| formula | space group | system | functional | E_vac − E_VBM [eV] |
|---|---|---|---|---|
| NaLiCO3 | P-6 | (0001) surface | ML-r²SCAN | 4.8 |
| SnAlGaO5 | P-1 | (001)-oriented surface | ML-r²SCAN | 7.2 |
| HgCuSi3As5 | C2 | (001)-oriented surface | ML-r²SCAN | 4.8 |
| La3Zn2Sb3O14 | R-3m | (01-15) surface | ML-r²SCAN | 5.8 |
| HgBa2Br6 | P21/c | (10-2)-oriented surface | ML-r2SCAN+rVV10 | 6.7 |
| Bi2YNa3S6 | C2/m | (100)-oriented surface | ML-r2SCAN+rVV10 | 5.2 |
| Hf2O3F2 | Cmmm | (001) surface | ML-r²SCAN | 8.1 |
| cesium germanium triiodide | R3m | (11-20)-oriented surface | ML-r2SCAN+rVV10 | 5.4 |
| rhenium tetrachloride | I4/mmm | (103)-oriented surface | ML-r2SCAN+rVV10 | 6.7 |
| BaAu2SiSe4 | I222 | (001) surface | ML-r2SCAN+rVV10 | 5.6 |
| Ra2SrB2O6 | Pbca | (001)-oriented surface | ML-r²SCAN | 3.9 |
| PbZn2O4 | Cmce | (100)-oriented surface | ML-r²SCAN | 6.3 |
| TaAgCs2Te4 | C2 | (11-1)-oriented surface | ML-r2SCAN+rVV10 | 4.4 |
| ScK3P2 | Ibam | (110)-oriented surface | ML-r²SCAN | 2.0 |
| InScNaKO4 | C2/m | (201)-oriented surface | ML-r²SCAN | 4.2 |
| calcium metasilicate | I-4m2 | (100)-oriented surface | ML-r²SCAN | 6.9 |